Q: What does ML-r2SCAN meta-GGA give for the (010) surface of V2ScN [Cm]?
A: The specific surface energy is 2.10 J m⁻².

Task: estimate the ML-r2SCAN meta-GGA result for the (100) surface of Si [Im-3m].
Answer: specific surface energy 1.08 J m⁻²

Q: What does ML-r²SCAN+rVV10 give for a MgHgSe2(120) slab [Pna21]?
A: The specific surface energy is 0.41 J m⁻².

Q: What does ML-r2SCAN meta-GGA give for a Zr3NiPt2ZnIn2(100) slab [Amm2]?
A: The specific surface energy is 1.79 J m⁻².

Task: estimate the ML-r2SCAN meta-GGA result for a Zr6OsSb2(11-21) slab [P-62m].
Answer: specific surface energy 1.58 J m⁻²

Q: What does ML-r2SCAN meta-GGA give for the (11-20) surface of Mg9Ge2O8 [R3m]?
A: The specific surface energy is 1.20 J m⁻².

Task: estimate the ML-r2SCAN meta-GGA result for a MnFePt2(110) slab [P4/mmm].
Answer: specific surface energy 2.12 J m⁻²

Q: What does ML-r2SCAN meta-GGA give for a NiCaO2(103) slab [I-42d]?
A: The specific surface energy is 1.05 J m⁻².

Task: estimate the ML-r2SCAN meta-GGA result for the (132) surface of Hf6Zr9Nb5Pd10 [C2/m].
Answer: specific surface energy 1.94 J m⁻²

Task: estimate the ML-r2SCAN meta-GGA result for a Sc10Tl2BiS2O5(10-10) slab [P6/mmm].
Answer: specific surface energy 0.96 J m⁻²

Task: estimate the ML-r2SCAN meta-GGA result for the (10-12) surface of U3Ge [P63/mmc].
Answer: specific surface energy 1.48 J m⁻²

Task: estimate the ML-r2SCAN meta-GGA result for the (010) surface of AgGe3P3 [Pmc21].
Answer: specific surface energy 0.50 J m⁻²

Task: estimate the ML-r2SCAN meta-GGA result for a C9H13N3OSSn(011) slab [P21].
Answer: specific surface energy 0.06 J m⁻²

Task: estimate the ML-r²SCAN+rVV10 result for a Cs2SiSe2S(10-1) slab [C2/m].
Answer: specific surface energy 0.21 J m⁻²

Task: estimate the ML-r²SCAN+U result for a Hf2PtO6(110) slab [C2/c].
Answer: specific surface energy 1.52 J m⁻²

Task: estimate the ML-DFT (PBEsol) result for a Ta3Si(110) slab [Pm-3n].
Answer: specific surface energy 2.53 J m⁻²

Q: What does ML-r2SCAN meta-GGA give for a PtAg24Sn7(015) slab [Imm2]?
A: The specific surface energy is 0.81 J m⁻².

Q: What does ML-r²SCAN+rVV10 give for a Li2CaSiSe4(110) slab [I-42m]?
A: The specific surface energy is 0.55 J m⁻².

Task: estimate the ML-r²SCAN+rVV10 result for the (100) surface of Th4SnS3 [I4/mmm].
Answer: specific surface energy 0.99 J m⁻²

Task: estimate the ML-r2SCAN meta-GGA result for a Mg2ZnSiSn2Au2(10-17) slab [R-3m].
Answer: specific surface energy 0.66 J m⁻²

Q: What does ML-r²SCAN+rVV10 give for a NH4AuBr3(120) slab [Pmc21]?
A: The specific surface energy is 0.21 J m⁻².

Task: estimate the ML-r2SCAN meta-GGA result for a Bi2InO4F(011) slab [P2/m].
Answer: specific surface energy 0.46 J m⁻²

Task: estimate the ML-r2SCAN meta-GGA result for a RuVO5(112) slab [P4/nmm].
Answer: specific surface energy 0.49 J m⁻²

Q: What does ML-r2SCAN meta-GGA give for a Hf12PdGe3(311) slab [Fm-3]?
A: The specific surface energy is 1.86 J m⁻².